a-Zr-Ti-O (cation ratio Zr:Ti = 74:26) by ML-r2SCAN with HSE06's shift (remark: a learned potential made the glass; this method failed a lab check) → predicted Tauc gap 4.38 eV
Al3Au3Ir2Pd (space group P-62m) by ML-r²SCAN → shear modulus 56 GPa
IrGa/Si(100) metal-semiconductor junction, with In segregation by ML-r²SCAN → interface energy 0.16 J/m²
AlAsSb (Sb fraction 0.75)/InAsP (P fraction 0.625) on a (001) AlSb substrate by ML-HSE06 with spin–orbit coupling (remark: this method failed a lab check) → hole barrier from the first layer into the second 0.20 eV
Br2CuRb(130) slab (space group Cmcm) by ML-r2SCAN+rVV10 → surface energy 0.23 J/m²
crystalline Zn3Ru on amorphous ZrO2 with 2 O/nm² between them by ML-r²SCAN (remark: a learned potential made the glass; this method failed a lab check) → effective work function 4.45 eV
BCGeIr3Ni3 (space group P-3) by ML-r²SCAN → formation energy -0.07 eV per atom
amorphous Si48Ca34Al18 oxynitride with 16% N by ML-r2SCAN+rVV10 (remark: a learned potential made the glass) → density 2.81 g/cm³